# Machine-learning estimates for possibly hypothetical materials

Crystal  Symmetry  System  Functional  Remark  Result
GaN covered by a-Ca0.6Zr0.4O1.4  -  -  ML-r²SCAN with hybrid band edges  a learned potential made the glass; this method failed a lab check  electron barrier height 1.6 eV
Ag30 Au8 Sc4 Zn3  No. 12  -  ML-r²SCAN, quasi-harmonic to first order  -  r²SCAN orientation-averaged coefficient of linear thermal expansion at 300 K 18 10⁻⁶/K
Ge2 Li2 S5(010)  No. 19  from the bulk band edges  ML-r²SCAN  -  ionization potential (IP) 6.6 eV
amorphous Si15Te8Se77  -  -  ML-r²SCAN+rVV10  a learned potential made the glass  formation energy E_f -0.1 eV/atom
H1 Na2 Sb1 Zn1  No. 11  -  ML-r²SCAN  -  mh 0.4 mₑ
amorphous Ge60Sn9Sb3Te28  -  -  ML-r²SCAN with HSE06's shift  a learned potential made the glass; this method failed a lab check  predicted optical gap E_opt from Tauc extrapolation 0.3 eV
B2 Ni3 Y1  No. 191  neutral Ni monovacancy, Ni-rich  ML-r²SCAN  -  energy of formation 1.8 eV
O3 S1 Sr1  No. 11  -  ML-r²SCAN  -  me* 1.5 mₑ
VAs  P63/mmc  (10-12) surface  ML-RPBE  -  H adsorption energy (RPBE) -0.2 eV
monolayer MoSi2N4 on TiSe2  -  -  ML-r²SCAN+rVV10 with HSE06 band edges  this method failed a lab check  n-type Schottky barrier 1.8 eV
a-Se0.88Ge0.12  -  -  ML-HSE06  a learned potential made the glass  predicted Eg (without band tails) 2.3 eV
Al1 O2 Tl1  No. 46  Mg substituting for Al  ML-r²SCAN with HSE06 band edges  further charges may be stable  acceptor level (-/0) above Ev 0.7 eV
La1 O6 Sn1 U1  No. 19  -  ML-HSE06  -  high-frequency dielectric constant ε∞ 4.2
α-In2Se3 monolayer (tetrahedral In down) contacted by Pb(110)  -  -  ML-r²SCAN+rVV10  -  unrelaxed W_sep 0.3 J/m^2
PbTiO3  I4/m  Br on O's site, in the growth that favours it most  ML-r²SCAN with HSE06 band edges  further charges may be stable  ΔHf (EF = E_VBM + Eg/2) 0.9 eV
Cu(111)/ZnWO4(010) (wolframite type) stack  -  -  ML-r²SCAN+rVV10 with HSE06 band edges  -  n-type Schottky barrier 0.7 eV